Machine-learning estimates, not calculations

ML-predicted HSE06 predicts that the B_Be substitutional defect next to Cd occupying one Be site in wurtzite BeO (space group P63mc) has a charge-conserving binding energy for B_Be(-1) + Cd_Be(0) → B_Be–Cd_Be(-1) of 0.99 eV.

ML-estimated HSE06 predicts that Zn substituting for Al beside substitutional Ta on the Al sublattice in θ-Al2O3 (remark: shallow levels aren't counted) has a transition level above valence band (+2/+1) of 0.01 eV.

ML-predicted HSE06 gives the Sn_Cu substitutional defect and the Hf-on-Cu substitution side by side in Cu2O (space group Pn-3m) a reaction energy gain for Hf_Cu(+1) + Sn_Cu(0) → Hf_Cu–Sn_Cu(+1) of 0.32 eV.

ML-predicted r2SCAN gives vacancy-mediated C diffusion in InP (space group F-43m) (zinc-blende, on In's site, paired with a vacancy of In, charge -2) a migration barrier of 2.98 eV.

ML-HSE06 gives a complex of substitutional N on the C site and the Cl-on-C substitution at nearest-neighbour separation in β-SiC a binding energy evaluated at mid-gap of -1.08 eV.

surrogate HSE06 gives an In atom occupying a Zr site next to S in place of one O atom in HfZrO4 (space group Pc) (an ordered alloy) a binding energy of the complex formed via In_Zr(-1) + S_O(0) → In_Zr–S_O(-1) of 0.45 eV.

surrogate r2SCAN gives the +1 state of mobile interstitial Ru in ZnTe (zinc-blende) a migration energy of 0.5 eV.

surrogate HSE06 predicts that Re substituting for Zr directly beside a single Mg atom replacing Zr in monoclinic ZrO2 (remark: shallow levels aren't counted) has a transition level above valence band (-2/-3) of 5.11 eV.